Output of a DFT surrogate (not calculations):

We ran ML-HSE06 on CsAgHfSe2S in Pnma and found that its predicted E_gap is 1.55 eV.

When MgGa4SnTe8 in C2 is calculated with ML-PBE0, the predicted E_gap is 1.81 eV.

We ran ML-HSE06 on Ba6SrHf(BO3)6 in R-3 and found that its predicted E_gap is 6.27 eV.

When La(HCO2)3 in R3m is calculated with ML-GW (G0W0@r2SCAN), the predicted E_gap is 7.71 eV.

We ran ML-HSE06 on Y3Si5ON9 in I41/a and found that its predicted E_gap is 4.47 eV.

When RaSr3C2O8 in R-3m is calculated with ML-HSE06, the predicted E_gap is 5.77 eV.

We ran ML-HSE06 on CrPd in P4/nmm and found that its predicted E_gap is 0.00 eV.

We ran ML-HSE06 on KNaCeF6 in P-3 and found that its predicted E_gap is 4.93 eV.

We ran ML-HSE06 on K2Li2HfTe4 in P42/mcm and found that its predicted E_gap is 2.52 eV.

We ran ML-HSE06 on ZnInAlTe2Se2 in P1 and found that its predicted E_gap is 2.11 eV.

When MgSb4 in C2/m is calculated with ML-HSE06, the predicted E_gap is 0.00 eV.

We ran ML-G0W0 with spin-orbit coupling on Zn9SiTe4S9 in Cmcm and found that its predicted E_gap is 1.93 eV.

When In14TeH28O10 in C2/c is calculated with ML-HSE06, the predicted E_gap is 1.79 eV.

When Ba2CaMg2As2H4 in P-1 is calculated with ML-HSE06, the predicted E_gap is 2.10 eV.

When Sn3Cr2Mn(PO4)6 in R3 is calculated with ML-HSE06, the predicted E_gap is 2.77 eV.

When Ba2PI in R-3m is calculated with ML-HSEsol, the predicted E_gap is 1.88 eV.